Machine-learning estimates (not first-principles results)

Compound, Method, Remark, Form. energy [eV per atom]
amorphous Si79Y21 oxide, ML-r2SCAN, a learned potential made the glass, -3.09
amorphous Si51Ga6S30Se13, ML-r2SCAN+D3, a learned potential made the glass, -0.34
amorphous Si80Ta20 oxynitride with 28% N, ML-r2SCAN, a learned potential made the glass, -2.29
glassy AlTaSrSiOx (Al:Ta:Sr:Si = 42:26:21:11), ML-r2SCAN, a learned potential made the glass, -3.14
glassy MgSiOx (Mg:Si = 69:31), ML-r2SCAN, a learned potential made the glass, -2.90
amorphous Ge39Ga11Se50, ML-r2SCAN+D3, a learned potential made the glass, -0.21
amorphous Ga15Si5Ge51Te29, ML-r2SCAN+D3, a learned potential made the glass, -0.07
"glassy Si-La-Sc-O-N (cation ratio Si:La:Sc = 58:34:8, N/(N+O) = 0.4)", ML-r2SCAN, a learned potential made the glass, -2.50
glassy SiTaAlOx (Si:Ta:Al = 60:32:8), ML-r2SCAN, a learned potential made the glass, -2.94
glassy Si–Se (23 at.% Si and 77 at.% Se), ML-r2SCAN+D3, a learned potential made the glass, -0.25
glassy MgTaSiOx (Mg:Ta:Si = 42:39:19), ML-r2SCAN, a learned potential made the glass, -2.96
glassy AlTaMgOx (Al:Ta:Mg = 50:27:23), ML-r2SCAN, a learned potential made the glass, -3.03
glassy SiMgAlOx (Si:Mg:Al = 40:34:26), ML-r2SCAN, a learned potential made the glass, -2.98
"glassy Ga–Te–S (8 at.% Ga, 88 at.% Te and 4 at.% S)", ML-r2SCAN+D3, a learned potential made the glass, 0.03
amorphous Sb20Ge8Se72, ML-r2SCAN+D3, a learned potential made the glass, -0.11
"glassy As–Te–Se (37 at.% As, 13 at.% Te and 50 at.% Se)", ML-r2SCAN+D3, a learned potential made the glass, 0.01
amorphous Si64Sc22Y14 oxynitride with 24% N, ML-r2SCAN, a learned potential made the glass, -2.70
"glassy Ge-La-O-N (cation ratio Ge:La = 70:30, N/(N+O) = 0.4)", ML-r2SCAN, a learned potential made the glass, -1.89
"glassy Y–Ge–As–Se (16 at.% Y, 19 at.% Ge, 24 at.% As and 41 at.% Se)", ML-r2SCAN+D3, a learned potential made the glass, -0.52
amorphous Ge45Si16Ga4S35, ML-r2SCAN+D3, a learned potential made the glass, -0.17
"glassy Ga–As–Se (45 at.% Ga, 41 at.% As and 14 at.% Se)", ML-r2SCAN+D3, a learned potential made the glass, -0.37
"glassy Si–Sb–Se (32 at.% Si, 9 at.% Sb and 59 at.% Se)", ML-r2SCAN+D3, a learned potential made the glass, -0.31
glassy SbO (atomic ratio Sb:O = 25:75), ML-r2SCAN+D3, a learned potential made the glass, -1.81
"glassy As–B–Te–Se (17 at.% As, 45 at.% B, 12 at.% Te and 26 at.% Se)", ML-r2SCAN+D3, a learned potential made the glass, -0.46